Crystal & Symmetry & Case & Method & Remark & Result \\
\hline
TiSi$_{3}$ on top of HfO$_{2}$ & - & - & ML-r²SCAN & a learned potential made the glass & unrelaxed work of separation 1.84 J/m² \\
amorphous Si45Y39Al16 oxide & - & - & ML-r²SCAN & a learned potential made the glass & formation energy -3.31 eV/atom \\
V solute in Pd at 550 K & - & - & ML-r²SCAN & - & free energy of segregation to grain boundaries -0.09 eV \\
YNiWO$_{6}$ & Pna2$_{1}$, orthorhombic & - & ML-r2SCAN+U & - & hole mass 3.5 m_e \\
Pd5B2 on GaN(0001) & - & - & ML-r2SCAN with HSE06 band edges & this method failed a lab check & electron barrier 1.25 eV \\
monolayer MoSe2 on NiSi2(111) & - & - & ML-r2SCAN+rVV10 with HSE06 band edges & this method failed a lab check & electron barrier 0.70 eV \\
InAlAs$_{2}$(001) with a Ca$_{2}$In overlayer & - & - & ML-r²SCAN & - & interface energy -1.08 J/m² \\
Li$_{3}$CuGa$_{4}$S$_{8}$ (101) surface & P$\bar{4}$, tetragonal & - & ML-r2SCAN+rVV10 & - & surface energy 0.71 J/m² \\
La$_{6}$Mg$_{3}$Ni$_{2}$Pd$_{3}$ & Imm2, orthorhombic & - & ML-r²SCAN & - & bulk modulus 53 GPa \\
RbF(100)/hexagonal GaN(10$\bar{1}$0) heterojunction, fit 2 & - & - & ML-r2SCAN+rVV10 with HSE06 band edges & - & valence offset (film less substrate) -3.78 eV \\
orthorhombic perovskite TbGaO$_{3}$ & - & - & ML-r2SCAN+U & without LO-TO splitting & highest zone-center phonon frequency 681 cm⁻¹ \\
YRh$_{3}$Ga$_{2}$ & P6/mmm, hexagonal & v$_\text{Y}^{0}$ center, yttrium chemical potential at its upper limit & ML-r²SCAN & - & formation energy 4.23 eV \\
YGa$_{2}$(0001)/BP(110) Schottky contact & - & - & ML-r2SCAN+rVV10 with HSE06 band edges & this method failed a lab check & electron barrier 1.25 eV \\
La$_{3}$YSe$_{6}$ (210) surface & Pnnm, orthorhombic & - & ML-RPBE & - & adsorption energy of C by RPBE 4.38 eV \\
a-In$_{2}$O$_{3}$-La$_{2}$O$_{3}$ (26 mol% La$_{2}$O$_{3}$, balance In$_{2}$O$_{3}$) & - & - & ML-r2SCAN with HSE06's shift & a learned potential made the glass; this method failed a lab check & estimated Tauc gap 2.66 eV \\
Bi$_{4}$Se$_{5}$S & C2/m, monoclinic & v$_\text{S}$ center & ML-DD-RSH-CAM & further charges may be stable & transition level above valence band (0/-1) 0.63 eV \\
AlInN$_{2}$(010) [wurtzite (10-10)]/YAlO$_{3}$(110) heterojunction & - & - & ML-r2SCAN+rVV10 with HSE06 band edges & - & valence offset (film less substrate) 2.04 eV \\
SrCdF$_{4}$ & I4$_{1}$/a, tetragonal & v$_\text{F}$ center & ML-DD-RSH-CAM & further charges may be stable & transition level above valence band (0/-1) 8.36 eV \\
Ca(111) on Ta-terminated TaN(10$\bar{1}$2) (tungsten carbide type) & - & - & ML-r2SCAN+rVV10 & this method failed a lab check & work of separation 2.37 J/m² \\
amorphous B86N10H4 at 3.092 g/cm³ & - & - & ML-r2SCAN+rVV10 & a learned potential made the glass & formation energy 0.10 eV/atom \\
ZnHgSi2As4 & I-4 & - & ML-r2SCAN, quasi-harmonic to first order & - & mean linear thermal expansion at 300 K by r2SCAN 7.0 10⁻⁶/K \\
CaYCoAgO$_{6}$ & Pc, monoclinic & - & ML-r2SCAN+U & - & mean electron effective mass 2.51 electron masses \\
junction between Ga$_{0.8125}$In$_{0.1875}$Sb and In$_{0.4375}$Al$_{0.5625}$As$_{0.6875}$Sb$_{0.3125}$ on a (001) In$_{0.125}$Al$_{0.875}$Sb substrate & - & - & ML-HSE06 + spin-orbit coupling & this method failed a lab check & hole barrier from the first layer into the second 0.44 eV \\
Be$_{0.7}$Y$_{0.3}$O$_{1.15}$ on a 4H-SiC substrate & - & - & ML-r2SCAN with hybrid band edges & a learned potential made the glass; this method failed a lab check & electron barrier 1.20 eV \\